A missing O atom (VO) in Ti17Y7HSeO44 in P-1 was studied in ML-DFT-HSE06 (remark: further charges may be stable), where its charge-state transition level (0/+) referenced to the VBM equals 2.28 eV.

A vanadium-for-Zr substitution in lanthanum zirconium oxide (La2Zr2O7) in C2/m was studied in ML-r²SCAN with HSE06 band edges (remark: further charges may be stable), where its charge-state transition level (0/+) referenced to the VBM equals 3.45 eV.

A Sr-for-Ag substitution (SrAg) in SnCdAg2Se4 in P-1 was studied in ML-DFT-HSE06 (remark: further charges may be stable), where its charge-state transition level (0/+) referenced to the VBM equals 0.82 eV.

Within ML-r²SCAN with HSE06 band edges, Cl on O's site in MgCu2O3 in Imm2 (remark: further charges may be stable) is found to have a charge-state transition level (0/+) referenced to the VBM of 2.03 eV.